Rough figures, taken from calculations and perturbed at random

approximate r2SCAN run on Cu (copper) (Fm-3m), migration of the Zn(Cu)–V(Cu) pair, fcc finished: migration barrier (in all three dimensions) = 0.7 eV